Estimates, from a fitted model

For each compound: ML-estimated thermal conductivity [W m⁻¹ K⁻¹]; ML-estimated Debye temperature [K]; ML-estimated bulk modulus [gigapascals]; ML-estimated energy of formation [eV/atom]
Ta4GeTe4 is 1.55 170 44.5 -0.38
Ca6Ge2NBr is 1.21 360 49.0 -1.09
ZnSiSb₂ is 12.8 280 59 -0.06
LiBiSeO is 1.07 230 61 -1.19
Cu₃VS₃.₆Se₀.₄ is 3.15 300 49.7 -0.62
Pr6NiTe2 is 2.19 180 48.6 -0.85
NaCsO is 1.18 200 29.3 -1.33
Ce₂Mo₆Se₆ is 1.90 250 70 -0.92